Machine-learning estimates, not calculations

Formula, Symmetry, Case, Method, Remark, Result
wurtzite GaN, P63mc, Si on N's site next to interstitial Ni, surrogate HSE, shallow levels aren't counted, (+2/+1) thermodynamic transition level above the valence band edge 0.53 eV
beta-silicon nitride, P63/m, complex of Ga incorporated on the Si sublattice and Sn incorporated on the Si sublattice, estimated HSE, shallow levels aren't counted, (−1/−3) thermodynamic transition level above the valence band edge 4.68 eV
monoclinic hafnia, -, complex of Nb incorporated on the Hf sublattice and an interstitial C atom, ML-HSE, shallow levels aren't counted, (−2/−3) thermodynamic transition level above the valence band edge 5.04 eV
4H-silicon carbide, -, complex of Mn incorporated on the Si sublattice and an interstitial F atom, ML-predicted HSE, shallow levels aren't counted, (−1/−2) thermodynamic transition level above the valence band edge 2.11 eV